# A fitted model's guesses

With ML-DFT (r2SCAN), we obtain for the (001) surface of KCo2N2 [I4/mcm] an E_surf of 0.39 J/m^2.

With ML-r2SCAN+rVV10, we obtain for Be2PN3 [Cmc21] (temperature: 300) a direction-averaged phonon thermal conductivity of the isotopically pure crystal at room temperature from the Boltzmann transport equation with r2SCAN of 124 W/m-K.

With ML-DFT (r2SCAN), we obtain for Yb3Co2Si3Rh [P4mm] a room-temperature resistivity of 23.9 μΩ-cm.

Calculations on amorphous silicon lanthanum tantalum oxide (La/(Si+La+Ta) = 0.32, Ta/(Si+La+Ta) = 0.27) with an ML model of a learned potential yield a density of 5.21 g/cm3.

With ML-DFT (r2SCAN), we obtain for amorphous Te22Se78 (remark: a learned potential made the glass) a low-frequency dielectric constant of 14.5.

Calculations on a film of NiAl(110) on TiO2-terminated SrTiO3(001) with ML-r2SCAN+rVV10 with HSE06 band edges yield an n-type Schottky barrier of 0.16 eV.

With ML-hybrid DFT (HSE06), we obtain for Ga2SnS [P1] an E_form of -0.31 eV per atom.

With ML-r2SCAN+rVV10 with HSE06 band edges, we obtain for Al replacing Mg (Al_{Mg}) in Mg2Cd3Se5 [I-4m2] (remark: further charges may be stable) a (+/0) thermodynamic transition level above the valence band edge of 2.22 eV.

Calculations on amorphous silicon yttrium gallium oxide (Y/(Si+Y+Ga) = 0.34, Ga/(Si+Y+Ga) = 0.12) with ML-DFT (r2SCAN) (remark: a learned potential made the glass) yield a low-frequency dielectric constant of 9.0.

With ML-DFT (r2SCAN), we obtain for the (01-11) surface of SrAg2S2 [P-3m1] (from the bulk band edges) an IP of 4.70 eV.

Calculations on P on Se's site in BaAsSe3 [P21/c] with ML-r2SCAN+rVV10 with HSE06 band edges (remark: further charges may be stable) yield a (0/-) thermodynamic transition level above the valence band edge of 1.22 eV.

With ML-hybrid DFT (HSE06), we obtain for antisite Ti on the Hf sublattice (Ti_{Hf}) in HfTiS4 [P-1] (remark: further charges may be stable) a (0/-) thermodynamic transition level above the valence band edge of 1.36 eV.

Calculations on Dy2AgPt14Rh22W21 [Pmmm] with ML-DFT (r2SCAN) yield a ħω_p of 3.41 eV.

With ML-DFT (r2SCAN), we obtain for a neutral La monovacancy (V_{La}) in La12SnO20 [I23] (in the lanthanum-rich limit) a formation enthalpy of 12.18 eV.

With ML-DFT (r2SCAN), we obtain for the (001) surface of Ca3Ge [Cmcm] an E_surf of 0.59 J/m^2.

With ML-r2SCAN, quasi-harmonic to first order, we obtain for Nb5IrB4 [Pmmn] a r²SCAN orientation-averaged coefficient of linear thermal expansion at room temperature of 5.8 ppm/°C.

Calculations on Au2Ni5Si4 [C2/m] with ML-DFT (r2SCAN) yield a room-temperature resistivity of 24.7 μΩ-cm.

With ML-DFT (r2SCAN), we obtain for the (0 0 1) surface of NaTl3Mo2O8 [P-1] an IP of 6.22 eV.

With ML-r2SCAN+rVV10 with HSE06 band edges, we obtain for Ta(110) on La-ended La2SiO5(010) (X1 oxyorthosilicate structure) an n-type Schottky barrier of 1.79 eV.

Calculations on BaAg(CO3)2 [C2/c] with ML-r2SCAN+rVV10 yield a predicted electronic band gap of 0.41 eV.

With ML-HSE06+SOC, we obtain for the In0.125Ga0.875As0.1875Sb0.8125–InAsP (P fraction 0.0625) heterointerface, (001) orientation, at the in-plane lattice constant of In0.625Al0.375As (remark: this method failed a lab check) a ΔEv (In0.125Ga0.875As0.1875Sb0.8125 relative to InAs0.9375P0.0625) of 0.61 eV.

With ML-r2SCAN+rVV10, we obtain for AgTlPdCl4 [Pmmm] a hole effective mass of 1.30 m_e.

With ML-DFT (r2SCAN), we obtain for the (11-20) surface of Na53N18H [P3m1] an E_surf of 0.33 J/m^2.

Calculations on Cs2GeSe3 [Cmce] with ML-DFT (r2SCAN) yield a predicted electronic band gap of 2.07 eV.